Mg7Ti2Ga4O12 (Immm) by ML-r²SCAN → predicted band-gap energy 0.00 eV
Cu2TaCl8 (P-3m1) by ML-r²SCAN+U → predicted band-gap energy 0.00 eV
PbTiO3–LaScO3 heterointerface grown on CaTiO3(001) by an ML model of a dielectric-dependent hybrid+SOC (remark: this method failed a lab check) → conduction-band offset (LaScO3 minus PbTiO3) 2.78 eV
hexagonal Mo2CAs (P6_3/mmc), molybdenum vacancy migration, path: the easiest by ML-r²SCAN on a learned potential's paths → migration energy barrier 3.06 eV
(0001)-oriented trigonal rubidium hexafluorozirconate surface (P-3m1) by ML-r²SCAN → E_vac − E_VBM 8.42 eV
triclinic LaLuS2O2 (P-1) by ML-rev-vdW-DF2 → predicted band-gap energy 1.64 eV
Ge20Sb33S47 glass by ML-r²SCAN+D3 (remark: a learned potential made the glass) → energy of formation per atom -0.14 eV atom⁻¹
NbCr2 on Ga2AsSb(001) by ML-r²SCAN → interfacial energy 0.67 J m⁻²
amorphous S53Bi5Se42 by ML-r²SCAN (remark: a learned potential made the glass) → ε(0) 7.23
cubic RbF(100) on orthorhombic LaFeO3(001), lattice match 2 by ML-r²SCAN+rVV10 with HSE06 band edges → valence-band offset (RbF minus LaFeO3) -3.42 eV
LaNiPdSi2 (I-4m2) by ML-r²SCAN → formation energy from the elements -0.83 eV atom⁻¹
interface between Ta3Sn and In2AsP(110) by ML-r²SCAN → interfacial energy 0.56 J m⁻²
monoclinic BiMnCl6 (C2) by ML-r²SCAN+U (remark: without LO-TO splitting) → top zone-centre optical mode 325 cm⁻¹
Ba16Mg16Te31O (C2) by ML-HSEsol → formation energy from the elements -1.56 eV atom⁻¹
monoclinic Ca4Ni2PdPtO12 (Cc) by ML-r²SCAN → me* 2.9 m₀
I4/mmm Li2CN2(101) on P-1 Mg2V2O7(001) by ML-r²SCAN+rVV10 with HSE06 band edges → valence-band offset (Li2CN2 minus Mg2V2O7) 2.37 eV